Machine-learning estimates, not calculations

ML-estimated r²SCAN+rVV10 predicts that SrIn2O4(100) [Pnma]/YCuS2(100) [Pnma] has a work of separation of 1.2 J/m².
ML-estimated r²SCAN+rVV10 predicts that CoAl(100) [Pm-3m]/SnO2(101) [P4_2/mnm] (remark: this method failed a lab check: work of separation) has a work of separation of 3.4 J/m².
ML-estimated r²SCAN+rVV10 predicts that TaSi2(10-10) [P6_422]/PdGa(100) [P2_13] has a work of separation of 2.9 J/m².
ML-estimated r²SCAN+rVV10 predicts that Nb3Al2C(100) [P4_132]/BaTe2(112) [I4/mcm] (remark: this method failed a lab check: work of separation) has a work of separation of 1.8 J/m².
ML-estimated r²SCAN+rVV10 predicts that P4132 Nb3Al2C(110) on F-43m BeSe(110) (remark: this method failed a lab check: work of separation) has a work of separation of 1.3 J/m².
ML-estimated r²SCAN+rVV10 predicts that NiGe(011) [Pnma]/Au(111) [Fm-3m] has a work of separation of 2.1 J/m².
ML-estimated r²SCAN+rVV10 predicts that P6/mmm MgB2(0001) on Fm-3m Cs2GeF6(111) (remark: this method failed a lab check: work of separation) has a work of separation of 0.3 J/m².
ML-estimated r²SCAN+rVV10 predicts that BaNbO3(111) [Pm-3m]/Nb2O5(100) [C2/c] (remark: this method failed a lab check: work of separation) has a work of separation of 3.2 J/m².